A fitted model's guesses (not first-principles results).

With ML-r²SCAN+rVV10, we obtain for the ZrN(100)/monolayer antimonene contact a unrelaxed work of separation of 1.4 J/m².